Output of a DFT surrogate for materials that may not exist (not first-principles results):

| compound | symmetry | case | functional | electron work function [eV] |
|---|---|---|---|---|
| orthorhombic C1 Ta1 V1(102) slab | Pnma | - | ML-r2SCAN meta-GGA | 4.1 |
| rhombohedral Cu7 O4(011̄8) slab | R3̄m | - | ML-r2SCAN meta-GGA | 5.4 |
| Ca3ScSb2 | C2/m | (110) surface | ML-DFT (PBEsol) | 2.7 |
| orthorhombic Si4 Ta5(401) slab | Cmce | - | ML-r2SCAN meta-GGA | 4.4 |
| tetragonal Ba1 Ni1 O4 Y1(112) slab | I4mm | - | ML-r2SCAN meta-GGA | 4.4 |
| hexagonal Fe1 Sn2 Ti6(112̄2) slab | P6̄2m | - | ML-r2SCAN meta-GGA | 4.0 |
| trigonal Eu1 O6 Rh1 Te1(21̄1̄4) slab | P3̄1c | - | ML-r2SCAN meta-GGA | 5.7 |
| rhombohedral Ga1 In4 Ti6(011̄2) slab | R3̄m | - | ML-r2SCAN meta-GGA | 4.1 |